Surrogate-model predictions for known or invented materials (not simulated directly).

Fe4TiN5 (No. 79), neutral missing N atom (VN), N-rich
functional: ML-DFT-r2SCAN
defect formation enthalpy ΔHf: 0.3 eV